Learned estimates of DFT results.

amorphous Co74Lu12Al8Ta6 oxide | ML-r2SCAN+rVV10 (remark: a learned potential made the glass) | ΔE_form -2.19 eV per atom
amorphous Sb28Ge16Sn5P51 | ML-r2SCAN+rVV10 (remark: a learned potential made the glass) | ΔE_form 0.08 eV per atom
a-Si–As–Te (35 at.% Si, 11 at.% As and 54 at.% Te) | ML-r2SCAN+rVV10 (remark: a learned potential made the glass) | ΔE_form 0.04 eV per atom
amorphous Ca66Zr18Mg11Pd5 | ML-r²SCAN (remark: a learned potential made the glass) | ΔE_form 0.08 eV per atom
a-InSiZnOx (In:Si:Zn = 64:33:3) | ML-r2SCAN+rVV10 (remark: a learned potential made the glass) | ΔE_form -2.20 eV per atom
a-PInZnGaOx (P:In:Zn:Ga = 43:31:19:7) | ML-r2SCAN+rVV10 (remark: a learned potential made the glass) | ΔE_form -2.18 eV per atom
a-ZnInSiSnOx (Zn:In:Si:Sn = 62:22:10:6) | ML-r2SCAN+rVV10 (remark: a learned potential made the glass) | ΔE_form -1.81 eV per atom
a-HfLaAlOx (Hf:La:Al = 58:24:18) | ML-r2SCAN+rVV10 (remark: a learned potential made the glass) | ΔE_form -3.68 eV per atom
amorphous Si22Se51As27 | ML-r2SCAN+rVV10 (remark: a learned potential made the glass) | ΔE_form -0.23 eV per atom
a-Mo–H (81 at.% Mo and 19 at.% H, ρ = 2.417 g/cm³) | ML-r2SCAN+rVV10 (remark: a learned potential made the glass) | ΔE_form 0.38 eV per atom
a-InWGaZnOx (In:W:Ga:Zn = 67:15:10:8) | ML-r2SCAN+rVV10 (remark: a learned potential made the glass) | ΔE_form -1.89 eV per atom
a-HfZrTaNbOx (Hf:Zr:Ta:Nb = 43:38:15:4) | ML-r2SCAN+rVV10 (remark: a learned potential made the glass) | ΔE_form -3.55 eV per atom
a-ScLaTaOx (Sc:La:Ta = 53:40:7) | ML-r2SCAN+rVV10 (remark: a learned potential made the glass) | ΔE_form -3.72 eV per atom
a-Ge–Si–Se–S (10 at.% Ge, 38 at.% Si, 14 at.% Se and 38 at.% S) | ML-r2SCAN+rVV10 (remark: a learned potential made the glass) | ΔE_form -0.35 eV per atom
a-MgLaZrOx (Mg:La:Zr = 51:25:24) | ML-r2SCAN+rVV10 (remark: a learned potential made the glass) | ΔE_form -3.32 eV per atom
amorphous Mg56W32Si12 oxide | ML-r2SCAN+rVV10 (remark: a learned potential made the glass) | ΔE_form -2.67 eV per atom
a-HfSiLaOx (Hf:Si:La = 58:30:12) | ML-r2SCAN+rVV10 (remark: a learned potential made the glass) | ΔE_form -3.50 eV per atom
a-Si-Mg-O-N (cation ratio Si:Mg = 81:19, N/(N+O) = 0.05) | ML-r2SCAN+rVV10 (remark: a learned potential made the glass) | ΔE_form -2.84 eV per atom
Co–Al–Ga–La metallic glass (49 at.% Co, 25 at.% Al, 17 at.% Ga and 9 at.% La) | ML-r²SCAN (remark: a learned potential made the glass) | ΔE_form -0.15 eV per atom
Ir–Ta–Ni–W metallic glass (40 at.% Ir, 27 at.% Ta, 20 at.% Ni and 13 at.% W) | ML-r²SCAN (remark: a learned potential made the glass) | ΔE_form -0.20 eV per atom
a-ScBaPOx (Sc:Ba:P = 59:25:16) | ML-r2SCAN+rVV10 (remark: a learned potential made the glass) | ΔE_form -3.46 eV per atom
amorphous Se52Ge11Te37 | ML-r2SCAN+rVV10 (remark: a learned potential made the glass) | ΔE_form 0.00 eV per atom
a-GaGeOx (Ga:Ge = 68:32) | ML-r2SCAN+rVV10 (remark: a learned potential made the glass) | ΔE_form -1.89 eV per atom
a-As–Sb–Se (24 at.% As, 27 at.% Sb and 49 at.% Se) | ML-r2SCAN+rVV10 (remark: a learned potential made the glass) | ΔE_form -0.09 eV per atom